# Machine-learning estimates for real and hypothetical materials (not first-principles results)

[an ML model of a learned potential] a-Si–Al–O (27.9 at.% Si, 6.5 at.% Al and 65.6 at.% O): density = 2.25 g/cm³
[ML-r2SCAN and HSE06] CuLa2O6Ti (P21/c, no. 14): static dielectric constant = 35.5